Surrogate-model predictions

Q: What does ML-estimated HSE06 give for Na on Si's site next to interstitial Cr in α-quartz SiO2 (P3221) (remark: shallow levels aren't counted)?
A: The transition level ε(0/+1) measured from the VBM is 2.81 eV.

Q: What does estimated HSE06 give for the Mo-Li pair (Mo_Ga–Li_Ga) in β-Ga2O3 (remark: shallow levels aren't counted)?
A: The transition level ε(-1/0) measured from the VBM is 2.91 eV.

Task: estimate the ML-predicted HSE06 result for Nb on Sn's site next to Re on Sn's site in rutile SnO2 (P42/mnm) (remark: shallow levels aren't counted).
Answer: transition level ε(+2/+3) measured from the VBM 1.91 eV

Q: What does ML-estimated HSE06 give for the Pd-Pd pair (Pd_C–Pd_C) in 4H-SiC (remark: shallow levels aren't counted)?
A: The transition level ε(-2/-1) measured from the VBM is 2.39 eV.

Task: estimate the estimated HSE06 result for the Y-B pair (Y_C–B_C) in C (No. 227) (remark: shallow levels aren't counted).
Answer: transition level ε(0/+1) measured from the VBM 1.24 eV

Q: What does ML-HSE06 give for the vacancy-Mn pair (V_Cd–Mn_Cd) in zinc-blende CdTe (No. 216) (remark: shallow levels aren't counted)?
A: The transition level ε(-1/0) measured from the VBM is 0.47 eV.

Q: What does estimated HSE06 give for the Mn-As pair (Mn_Al–As_O) in θ-Al2O3 (No. 12) (remark: shallow levels aren't counted)?
A: The transition level ε(0/+1) measured from the VBM is 2.41 eV.

Q: What does estimated HSE06 give for the Y-Ti pair (Y_Mg–Ti_Mg) in MgO (No. 225) (remark: shallow levels aren't counted)?
A: The transition level ε(-1/0) measured from the VBM is 6.42 eV.